Values estimated by a neural network for known or invented materials (not first-principles results):

When Mo<sub>2</sub>S<sub>3</sub> in contact with O-terminated diamond (111) is calculated with ML-r²SCAN, the specific interfacial energy is -2.82 J/m2.

When the (001) facet of Sr<sub>3</sub>Mg<sub>3</sub>Mn<sub>4</sub>Se<sub>6</sub>O<sub>29</sub> in C2/m is calculated with an ML model of the study of adsorption in HSE06 (starting from r2SCAN's structures), the HSE06 ΔE<sub>ads</sub>(H) is -0.93 eV.

We ran ML-r2SCAN+rVV10 on K<sub>2</sub>CuCl<sub>3</sub> in Pnma (remark: without LO-TO splitting) and found that its ω<sub>max</sub>(Γ) is 235 1/cm.

We ran ML-r2SCAN+U+rVV10 on CoH<sub>6</sub>Ir<sub>4</sub>O<sub>6</sub> in P2<sub>1</sub>/c and found that its bulk modulus K is 158 GPa.

We ran ML-r²SCAN on a dilute Ga solute in Ta in P63/mmc and found that its ΔH<sub>sol</sub> (elemental solute reference) is -0.64 eV.

We ran ML-HSE on an Al substitutional on Zr in Ag<sub>2</sub>Zr(SeO<sub>3</sub>)<sub>2</sub>F<sub>2</sub> in Cmce (remark: further charges may be stable) and found that its (0/-1) defect level above the top of the valence band is 0.59 eV.

We ran ML-HSEsol on ordered Hg<sub>0.125</sub>Mg<sub>0.875</sub>In<sub>2</sub>Br<sub>4</sub> in C2/m and found that its predicted VBM–CBM gap is 2.41 eV.

When YCo5Ga7 in Imm2 is calculated with ML-r²SCAN, the ρ(300 K) is 41.5 μΩ cm.

We ran ML-r2SCAN+rVV10 on a Nb<sub>3</sub>Te<sub>4</sub> (10-10)/SrSe (100) junction (remark: this method failed a lab check) and found that its ideal work of separation is 0.65 J/m2.

We ran ML-HSE on Sr<sub>4</sub>GeP<sub>4</sub> in P4<sub>2</sub>/nmc and found that its predicted VBM–CBM gap is 0.88 eV.

When a Pt<sub>3</sub>Nb/SiO<sub>2</sub> gate stack is calculated with ML-r²SCAN (remark: a learned potential made the glass; this method failed a lab check), the effective workfunction Φ<sub>eff</sub> is 4.73 eV.

When Ca2CdMo2W3 in P4/mmm is calculated with ML-r²SCAN, the shear modulus μ is 46.5 GPa.

When a Ta<sub>3</sub>In/Al<sub>2</sub>O<sub>3</sub> gate stack is calculated with ML-r²SCAN (remark: a learned potential made the glass), the unrelaxed W<sub>sep</sub> is 1.16 J/m2.

When the (001) facet of SrGaP in Pnma is calculated with ML-r2SCAN+rVV10, the work function φ is 3.37 eV.

We ran ML-r²SCAN on KTaSiTe<sub>5</sub> in P-1 and found that its effective hole mass is 0.71 m_e.

We ran ML-r2SCAN+rVV10 on an InPS<sub>4</sub> (100)/Nb (110) junction (remark: this method failed a lab check) and found that its ideal work of separation is 3.09 J/m2.

We ran ML-r²SCAN on Mn and Rh on each other's sites in Mn3RhN in Pm-3m (charge: 0) and found that its ΔE for site exchange of a nearby atom pair is 1.68 eV.

When Au (111) bonded to orthorhombic perovskite-structured CaZrO<sub>3</sub> (001) is calculated with ML-r2SCAN+rVV10 (remark: this method failed a lab check), the ideal work of separation is 0.84 J/m2.

We ran an ML model of a learned potential on amorphous La49Si47Mg4 oxynitride with 32% N and found that its density ρ is 4.86 g cm⁻³.

We ran ML-r2SCAN with HSE06 band edges on a Cl substitutional on S in Sc<sub>2</sub>O<sub>2</sub>S in P6<sub>3</sub>/mmc (at the chemical potential limit most favorable to the defect) (remark: further charges may be stable) and found that its formation energy with the Fermi level at midgap is -0.51 eV.

We ran ML-r2SCAN+rVV10 with HSE06 band edges on I4/mmm Ba2ZrO4(001) on I41/a ZrGeO4(112) and found that its barrier height for holes going from Ba<sub>2</sub>ZrO<sub>4</sub> to ZrGeO<sub>4</sub> is 0.78 eV.

We ran ML-r²SCAN on the dilute limit of Si doping in Ca in P6<sub>3</sub>/mmc and found that its ΔH<sub>sol</sub> (elemental solute reference) is -0.56 eV.

When Ba3Au on amorphous SiO2 is calculated with ML-r²SCAN (remark: a learned potential made the glass), the unrelaxed W<sub>sep</sub> is 2.58 J/m2.

We ran ML-r2SCAN, quasi-harmonic to first order on SrSiAg<sub>2</sub>Ge in Imm2 and found that its mean linear thermal expansion coefficient at 300 K from r2SCAN is 17.4 10⁻⁶/K.

We ran ML-r²SCAN on Zr<sub>6</sub>IrIn<sub>2</sub> in P-62m and found that its shear modulus μ is 50 GPa.

When VZn3 on diamond(111) is calculated with ML-r2SCAN with HSE06 band edges (remark: this method failed a lab check), the n-type SBH is 4.12 eV.

When Zr<sub>2</sub>Ni<sub>2</sub>GaBi in I-42d is calculated with ML-r²SCAN, the effective hole mass is 1.22 m_e.

We ran ML-r²SCAN on a neutral O vacancy in CuRu2(P2O7)2 in P-1 (O-rich) and found that its E<sub>form</sub> is 3.80 eV.

We ran ML-r²SCAN on an IrCr/SiO<sub>2</sub> gate stack (remark: a learned potential made the glass; this method failed a lab check) and found that its effective workfunction Φ<sub>eff</sub> is 4.46 eV.

When Mg(SGeN)<sub>2</sub> in C2/c is calculated with ML-HSE, the ΔE<sub>f</sub> is -0.52 eV/atom.

We ran ML-r2SCAN+rVV10 on a hexagonal La (0001)/NdScO<sub>3</sub> (101) junction (remark: this method failed a lab check) and found that its ideal work of separation is 1.69 J/m2.

When the (301) surface of HfB in Pnma is calculated with ML-r²SCAN, the work function φ is 3.67 eV.